Hf-terminated orthorhombic perovskite-structured SrHfO3(101)/Au(001) interface / ML-r2SCAN+rVV10 with HSE06 band edges / barrier height Φ_Bn: 3.12 eV
SrN2O6(100) [Pa-3] on AgCl(110) [Fm-3m] / ML-r2SCAN+rVV10 with HSE06 band edges / valence-band edge of SrN2O6 above that of AgCl: -3.00 eV
monoclinic AuCAs (001) surface in #6 / ML-r2SCAN meta-GGA / surface formation energy: 0.30 J m⁻²
orthorhombic CrSbAl (100) surface in #62 / ML-r2SCAN meta-GGA / work function: 4.46 eV
tetragonal intermetallic Y2MnZn3Ga4 in #115 / ML-r2SCAN meta-GGA / G-modulus: 46.9 GPa
amorphous La53Ti31Ta16 oxynitride with 20% N / ML-r2SCAN meta-GGA (remark: a learned potential made the glass) / energy of formation (E_form): -2.87 eV/atom
a-Sb–Te–Se (53 at.% Sb, 39 at.% Te and 8 at.% Se) / ML-HSE06 hybrid DFT (remark: a learned potential made the glass) / predicted band gap (tail states excluded): 1.19 eV
orthorhombic VCu3Sb9Mo6P8 in #26 / ML-r2SCAN+rVV10 / formation energy per atom: -0.29 eV/atom
SrSmGaO4 in Pna21 / ML-r2SCAN meta-GGA (remark: without LO-TO splitting) / highest Γ-point phonon frequency: 726 cm-1
rhombohedral bismuth scandate in #161 / ML-HSE06 hybrid DFT / ε_∞: 5.03
interface of GaAs1−xSbx (x = 0.6875) with AlxGa1−xSb (x = 0.25) grown on In0.6875Ga0.3125As(001) / ML-HSE06+SOC (remark: this method failed a lab check) / conduction-band edge of Al0.25Ga0.75Sb above that of GaAs0.3125Sb0.6875: 0.44 eV
amorphous Mo79Hf21 oxide / ML-r2SCAN+rVV10 (remark: a learned potential made the glass) / elastic modulus: 49.0 GPa